# Learned estimates of DFT results for possibly hypothetical materials (not calculations)

ML-DFT (r2SCAN) run on HfTiNbNi in P4mm finished: colour CIELAB (L*) = 81.4
ML-DFT (r2SCAN) run on Zr5P4Al in P4/mmm finished: colour CIELAB (L*) = 75.0
ML-DFT (r2SCAN) run on LaCu5Si in C2/m finished: colour CIELAB (L*) = 79.0
ML-DFT (r2SCAN) run on MnNbCu2Si4 in P4mm finished: colour CIELAB (L*) = 78.3
ML-DFT (r2SCAN) run on FeCo2Be in P4mm finished: colour CIELAB (L*) = 80.8
ML-DFT (r2SCAN) run on FeGeAl2 in P4/mmm finished: colour CIELAB (L*) = 79.5
ML-DFT (r2SCAN) run on Y3Mg3N8 in C2/m finished: colour CIELAB (L*) = 58.8
ML-DFT (r2SCAN) run on Y4Al5Ag in C2/m finished: colour CIELAB (L*) = 76.5
ML-DFT (r2SCAN) run on ScIr2B2 in P4/nmm finished: colour CIELAB (L*) = 75.6
ML-r²SCAN+rVV10 run on BaSb3Pt in I4mm finished: colour CIELAB (L*) = 77.1
ML-DFT (r2SCAN) run on Mo2Co3Hf in C2/m finished: colour CIELAB (L*) = 81.2
ML-DFT (r2SCAN) run on DyMg5Ni in Cmcm finished: colour CIELAB (L*) = 87.3